# Output of a DFT surrogate for possibly hypothetical materials (not first-principles results)

AlAgClF5 in #63
functional: ML-r²SCAN + spin-orbit coupling
r2SCAN gap with the coupling: 0.91 eV

C15H8OCl4 in #1
functional: ML-r²SCAN + spin-orbit coupling
r2SCAN gap with the coupling: 2.46 eV